These calculated values have been blurred a little, so none is exact

| Crystal | Space group | System | Functional | Remark | Result |
|---|---|---|---|---|---|
| HfZrO₄ (hafnium zirconium oxide) | Pc, No. 7 | F_{O}–Si_{Hf} complex, modeled as an ordered alloy | approximate DFT-HSE06 | - | (+/-) transition level above the valence band 4.65 eV |
| InGaZnO₄ (indium gallium zinc oxide) | P2/m, No. 10 | N_{O}–V_{In} complex, modeled as an ordered alloy | approximate DFT-HSE06 | - | (+/0) donor level above the valence band 2.05 eV |
| GaN (gallium nitride) | - | Be_{Ga}–Li_{Ga} complex | approximate DFT-HSE06 | the host may rearrange around Be_Ga–Li_Ga(+1); the host may rearrange around Be_Ga–Li_Ga(0) | (+/0) donor level above the valence band 0.17 eV |
| 4H-SiC | - | Sc_{Si}–Cᵢ complex | approximate DFT-HSE06 | - | (0/-) acceptor level above the valence band 1.78 eV |